Estimated by a model fitted to DFT

| Formula | Theory | Remark | Work of separation [J/m²] |
|---|---|---|---|
| Hf(0001) deposited on RbSmO<sub>2</sub>(10-14) | ML-estimated r2SCAN+rVV10 | this method failed a lab check: work of separation | 1.57 |
| Nb<sub>5</sub>N<sub>6</sub>(10-10) deposited on NbGa<sub>3</sub>(101) | ML-estimated r2SCAN+rVV10 | - | 3.1 |